Machine-learning estimates, not calculations

crystal	theory	remark	work of separation [J/m2]
P4/mmm MnPt(110) on Fm-3m MgSe(100)	ML-predicted r²SCAN+rVV10	this method failed a lab check: work of separation	1.2